# Values estimated by a neural network for known or invented materials

| Compound | Space group | Case | Theory | Remark | (0/-) acceptor level above the valence band [eV] |
|---|---|---|---|---|---|
| rhombohedral Ga2AsP | R3m, No. 160 | missing As atom (VAs) | ML-r²SCAN with HSE06 band edges | further charges may be stable | 0.74 |
| orthorhombic NaAgMoO4 | Imma, No. 74 | Na antisite on the Mo site (NaMo) | ML-DFT-HSE06 | further charges may be stable | 1.24 |
| orthorhombic SrSnS3 | Pnma, No. 62 | In substitutional on Sn (InSn) | ML-DD-RSH-CAM | further charges may be stable | 0.34 |
| monoclinic CaGa4O7 | C2/c, No. 15 | missing O atom (VO) | ML-DD-RSH-CAM | further charges may be stable | 6.43 |
| paralaurionite (Pb(OH)Cl) | - | Br substitutional on O (BrO) | ML-r²SCAN+rVV10 with HSE06 band edges | further charges may be stable | 2.72 |
| cubic RuS2 | Pa-3, No. 205 | missing Ru atom (VRu) | ML-r²SCAN with HSE06 band edges | further charges may be stable | 0.97 |
| monoclinic ZrF4 | P2_1/c, No. 14 | O substitutional on F (OF) | ML-DD-RSH-CAM | further charges may be stable | 6.17 |
| triclinic Li2AcAgSeO2 | P1, No. 1 | N substitutional on O (NO) | ML-r²SCAN with HSE06 band edges | further charges may be stable | 0.89 |
| SnO2 | P42/mnm | Re on Sn's site | ML-r²SCAN with HSE06 band edges | further charges may be stable | 3.46 |
| triclinic Ba3Np2O7 | P1, No. 1 | missing Np atom (VNp) | ML-r²SCAN with HSE06 band edges | further charges may be stable | 0.77 |
| monoclinic AgSeO3F | P2_1, No. 4 | F antisite on the O site (FO) | ML-r²SCAN with HSE06 band edges | further charges may be stable | 1.44 |
| MgAl2O4 | Cmcm | Mn on Al's site | ML-r²SCAN with HSE06 band edges | further charges may be stable | 3.97 |